Estimated by a model fitted to DFT

Calculations on a hexagonal Zr (10-10)/cubic TbHg (110) junction with ML-estimated r2SCAN+rVV10 yield a work of interfacial separation of 2.81 J m⁻². Calculations on a rhombohedral La<sub>4</sub>Ti<sub>3</sub>O<sub>12</sub> (10-14)/tetragonal SrWO<sub>4</sub> (001) junction with ML-estimated r2SCAN+rVV10 yield a work of interfacial separation of 0.99 J m⁻². Calculations on the Y (0001)–RuO<sub>2</sub> (110) interface with ML-estimated r2SCAN+rVV10 (remark: this method has passed no lab check, and failed one on pairs that react) yield a work of separation (WoS) of 5.65 J m⁻². With ML-estimated r2SCAN+rVV10, we obtain for a marcasite-type NiSb<sub>2</sub> (010)/tetragonal NbP (101) junction a work of interfacial separation of 1.79 J m⁻². Calculations on an orthorhombic Ru<sub>4</sub>Si<sub>3</sub> (001)/hexagonal AlB<sub>2</sub> (0001) junction with ML-estimated r2SCAN+rVV10 yield a work of interfacial separation of 4.05 J m⁻². Calculations on a hexagonal MnAs (10-10)/orthorhombic Pd<sub>3</sub>B (001) junction with ML-estimated r2SCAN+rVV10 yield a work of interfacial separation of 2.21 J m⁻². Calculations on a cubic SrMg (100)/rhombohedral Y<sub>6</sub>WO<sub>12</sub> (11-20) junction with ML-estimated r2SCAN+rVV10 (remark: this method failed a lab check: work of separation) yield a work of interfacial separation of 1.46 J m⁻². With ML-estimated r2SCAN+rVV10, we obtain for a tetragonal NbP (001)/cubic Ge (111) junction (remark: this method failed a lab check: work of separation) a work of interfacial separation of 2.98 J m⁻². Calculations on a zircon-type TbPO<sub>4</sub> (100)/stannite-type Cu<sub>2</sub>CdSnTe<sub>4</sub> (101) junction with ML-estimated r2SCAN+rVV10 yield a work of interfacial separation of 0.41 J m⁻². Calculations on Fm-3m YSb(100) on P42/mnm MgF2(100) with ML-estimated r2SCAN+rVV10 (remark: this method failed a lab check: work of separation) yield a work of interfacial separation of 0.46 J m⁻². With ML-estimated r2SCAN+rVV10, we obtain for an α-Co<sub>2</sub>Si (001)/tetragonal TiGa<sub>3</sub> (112) junction a work of interfacial separation of 3.17 J m⁻². With ML-estimated r2SCAN+rVV10, we obtain for Pm-3m NdCd(100) on I-42d SiO2(100) (remark: this method failed a lab check: work of separation) a work of interfacial separation of 2.73 J m⁻². Calculations on a hexagonal LaGa<sub>2</sub> (0001)/tetragonal Ba<sub>4</sub>As<sub>2</sub>O (001) junction with ML-estimated r2SCAN+rVV10 (remark: this method failed a lab check: work of separation) yield a work of interfacial separation of 1.06 J m⁻². Calculations on Pnma TiSi(110) on Cmc21 MoP2(010) with ML-estimated r2SCAN+rVV10 yield a work of interfacial separation of 2.17 J m⁻². Calculations on a monoclinic As<sub>2</sub>Te<sub>3</sub> (100)/rhombohedral CdCl<sub>2</sub> (0001) junction with ML-estimated r2SCAN+rVV10 yield a work of interfacial separation of 0.15 J m⁻². With ML-estimated r2SCAN+rVV10, we obtain for a Cu3Au-type NbIr<sub>3</sub> (111)/trigonal SiO<sub>2</sub> (10-10) junction (remark: this method failed a lab check: work of separation) a work of interfacial separation of 3.05 J m⁻².